Neural-network predictions for materials that may not exist (not simulated directly):

We ran ML-r2SCAN on the (2-1-11) surface plane of Zn₂B₃Mo₃Pd₄ [P31m] and found that its vacuum work function is 4.7 eV.
When the (101) surface of LaScRu [P4/nmm] is calculated with ML-r2SCAN+rVV10, the vacuum work function is 2.8 eV.
When the (001) surface of ZnPd3Bi2 [C2/m] is calculated with ML-r2SCAN, the vacuum work function is 4.2 eV.
We ran ML-r2SCAN on the (110) surface plane of Dy₂Th₅GaCo [Cm] and found that its vacuum work function is 3.1 eV.